These calculated values have been blurred a little, so none is exact

crystal & symmetry & case & theory & remark & result \\
\hline
SiO$_{2}$ & P3$_{2}$21 & diffusion of interstitial copper, α-quartz, 1+ charge state & approximate DFT (r2SCAN) & - & migration barrier along [0 0 1] 0.01 eV \\
monoclinic HfO$_{2}$ & - & titanium–lithium complex ($\mathrm{Ti_{Hf}}$–$\mathrm{Li_{i}}$) & approximate hybrid DFT (HSE06) & - & E$_{b}$ (positive = bound) for $\mathrm{Ti_{Hf}}$[+] + $\mathrm{Li_{i}}$[+] -> ($\mathrm{Ti_{Hf}}$–$\mathrm{Li_{i}}$)[2+] 0.3 eV \\
monoclinic ZrO$_{2}$ & P2$_{1}$/c & nitrogen–yttrium complex ($\mathrm{N_{O}}$–$\mathrm{Y_{Zr}}$) & approximate hybrid DFT (HSE06) & - & trap level E$_{t}$ − E$_{v}$ (3+/+) 1.64 eV \\
3C-SiC & F$\bar{4}$3m & aluminum–oxygen complex ($\mathrm{Al_{Si}}$–$\mathrm{O_{C}}$) & approximate hybrid DFT (HSE06) & Al_Si(0) may not be converged & E$_{b}$ (positive = bound) for neutral pair from neutral constituents 2.94 eV \\
2H-AlN & - & oxygen–sulfur complex ($\mathrm{O_{N}}$–$\mathrm{S_{N}}$) & approximate hybrid DFT (HSE06) & - & E$_{b}$ (positive = bound) for $\mathrm{O_{N}}$[+] + $\mathrm{S_{N}}$[+] -> ($\mathrm{O_{N}}$–$\mathrm{S_{N}}$)[2+] -0.43 eV \\
wurtzite ZnO & P6$_{3}$mc & indium–tin complex ($\mathrm{In_{Zn}}$–$\mathrm{Sn_{Zn}}$) & approximate hybrid DFT (HSE06) & - & trap level E$_{t}$ − E$_{v}$ (2+/+) 1.75 eV \\
wurtzite GaN & P6$_{3}$mc & indium–vacancy complex ($\mathrm{In_{Ga}}$–$\mathrm{V_{N}}$) & approximate hybrid DFT (HSE06) & - & E$_{b}$ (positive = bound) for $\mathrm{In_{Ga}}$[0] + $\mathrm{V_{N}}$[0] -> ($\mathrm{In_{Ga}}$–$\mathrm{V_{N}}$)[0] 0.71 eV \\
Al$_{2}$O$_{3}$ & C2/m & diffusion of interstitial argon, θ-phase, neutral charge state & approximate DFT (r2SCAN) & - & migration barrier along [0 1 0] 0.04 eV \\
ZrHfO$_{4}$ & Pc & gallium–yttrium complex ($\mathrm{Ga_{Hf}}$–$\mathrm{Y_{Zr}}$), atomically ordered alloy & approximate hybrid DFT (HSE06) & Ga_Hf–Y_Zr(-4) can rearrange into a lower defect; some electrons of Ga_Hf–Y_Zr(-4) may be the host's own; the host may rearrange around Ga_Hf–Y_Zr(-4); some electrons of Ga_Hf(-3) may be the host's own; the host may rearrange around Ga_Hf(-3) & E$_{b}$ (positive = bound) for $\mathrm{Ga_{Hf}}$[3-] + $\mathrm{Y_{Zr}}$[-] -> ($\mathrm{Ga_{Hf}}$–$\mathrm{Y_{Zr}}$)[4-] -0.31 eV \\
beta-Si$_{3}$N$_{4}$ & - & germanium–titanium complex ($\mathrm{Ge_{Si}}$–$\mathrm{Ti_{Si}}$) & approximate hybrid DFT (HSE06) & Ge_Si–Ti_Si(-3) has rearranged away from the named sites; some electrons of Ge_Si–Ti_Si(-3) may be the host's own & E$_{b}$ (positive = bound) for $\mathrm{Ge_{Si}}$[2-] + $\mathrm{Ti_{Si}}$[-] -> ($\mathrm{Ge_{Si}}$–$\mathrm{Ti_{Si}}$)[3-] -0.52 eV \\
diamond cubic Si & Fd-3m & Zn on Si's site next to interstitial Cu & approximate hybrid DFT (HSE06) & - & E$_{b}$ (positive = bound) for $\mathrm{Zn_{Si}}$[0] + $\mathrm{Cu_{i}}$[+] -> ($\mathrm{Zn_{Si}}$–$\mathrm{Cu_{i}}$)[+] 0.32 eV \\